Estimates for ideal, clean interfaces

{"formula": "P-43m Cu3NbS4(110) on R-3m RbDyO2(10-14)", "xc": "ML-estimated r2SCAN+rVV10", "work of separation W_sep [J/m^2]": 0.91}
{"formula": "rhombohedral SrSn2As2(0001)/trigonal platinum diselenide (0001)", "xc": "ML-estimated r2SCAN+rVV10", "work of separation W_sep [J/m^2]": 0.37}
{"formula": "Pm-3m ErMg(100) on I4/mmm Ba2SnO4(001)", "xc": "ML-estimated r2SCAN+rVV10", "remark": "this method failed a lab check: work of separation", "work of separation W_sep [J/m^2]": 1.62}
{"formula": "cubic sodium(110)/cubic iridium(100)", "xc": "ML-estimated r2SCAN+rVV10", "work of separation W_sep [J/m^2]": 2}
{"formula": "I41/amd Zr9S2(001) on Fm-3m NaF(100)", "xc": "ML-estimated r2SCAN+rVV10", "remark": "this method failed a lab check: work of separation", "work of separation W_sep [J/m^2]": 0.75}
{"formula": "orthorhombic YGe(111)/tetragonal zinc tin arsenide (110)", "xc": "ML-estimated r2SCAN+rVV10", "remark": "this method failed a lab check: work of separation", "work of separation W_sep [J/m^2]": 1.43}
{"formula": "P42/mnm V8N(100) on Fm-3m ThSe(100)", "xc": "ML-estimated r2SCAN+rVV10", "work of separation W_sep [J/m^2]": 2.55}
{"formula": "F-43m InAs(111)A on R-3m TlBiS2(01-12)", "xc": "ML-estimated r2SCAN+rVV10", "work of separation W_sep [J/m^2]": 1.14}
{"formula": "tetragonal indium(101)/tetragonal barium tungstate (101)", "xc": "ML-estimated r2SCAN+rVV10", "remark": "this method failed a lab check: work of separation", "work of separation W_sep [J/m^2]": 0.42}
{"formula": "Fm-3m ThGe(100) on P-6m2 TaN(11-20)", "xc": "ML-estimated r2SCAN+rVV10", "work of separation W_sep [J/m^2]": 2.9}
{"formula": "Fm-3m TiN(100) on Cmcm CrB(010)", "xc": "ML-estimated r2SCAN+rVV10", "work of separation W_sep [J/m^2]": 5.64}
{"formula": "cubic potassium sulfide (110)/titanium dioxide (112) (I41/amd)", "xc": "ML-estimated r2SCAN+rVV10", "work of separation W_sep [J/m^2]": 0.46}